Estimates from a network trained on simulations for possibly hypothetical materials

1. TlTbTe$_{2}$ (thallium terbium telluride) in R$\bar{3}$m, no. 166: ML-HSE06 hybrid DFT (remark: 4f levels left out) predicted E$_{g}$ 1.0 eV